Estimates, from a fitted model

For each compound: ML-estimated shear modulus [GPa]; ML-estimated energy of formation [eV/atom]; ML-estimated volume per atom [Å^3]; ML-estimated highest optical phonon frequency [cm⁻¹]; ML-estimated incompressibility [GPa]
Cd0.1Mg1.9Si0.79Sn0.2Sb0.01 | 42 -0.23 22.2 300 52
Ti3Si0.66Ge0.34C2 | 140 -0.90 12.07 681 175
ZrTi2 | 36 -0.04 19.58 223 98
Ti0.9Ta0.1C0.97 | 200 -0.98 10.57 695 251
Mo0.9W0.1 | 130 -0.02 15.54 268 273
TaSiW | 140 -0.45 15.11 441 255
Mn0.37Zn0.75Fe2.25Sb0.63 | 51 -0.09 14.15 303 109
TiMn | 61 -0.27 14.03 288 128
CCr2Zn | 90 -0.12 11.15 663 168
MgTi5Nb3Ga3O23 | 74 -2.92 11.12 866 179
Zr2.15Ni2Sn0.85 (#136) | 65 -0.63 17.06 269 148
CeCo6Sn4 | 61 -0.26 16.35 284 126
Fe0.9241Mn0.0189O | 51 -1.46 10.08 426 158
Eu0.42Al4.93Sb7.07Ni4 | 45 -0.38 20.9 345 86
Ta2NiRh2F18 | 22 -2.59 13.13 737 30.5
V11Co | 55 -0.08 13.49 306 175
KTbO2 | 53 -3.04 16.37 463 85
Re0.68Mo0.32C | 250 -0.13 10.19 678 408
Ta2Al2Ga2NiO12 | 100 -2.77 10.38 894 200
Co0.1Pt0.9 | 80 -0.03 14.65 195 273
Ba0.92Ni4Sb4.9Sn7.1 | 43 -0.32 22.9 210 84
BaZrTeO6 | 42 -2.63 15.75 715 86
Nb2SiC | 120 -0.61 13.62 635 214
Ru0.8Fe0.2 | 160 0.04 13.35 258 283